Surrogate-model predictions

At the ML-estimated HSE06 level, the Be_i-Cr_i pair in monoclinic HfO2 [P21/c] shows a binding energy for Be_i(+2) + Cr_i(0) → Be_i–Cr_i(+2) of 0.49 eV.